Estimates for ideal, clean interfaces

KI(100) (Fm-3m) with a TaNi3(001) (Pmmn) overlayer was studied in ML-r²SCAN+rVV10 (remark: this method failed a lab check: work of separation), where its interfacial work of separation equals 0.57 J m⁻².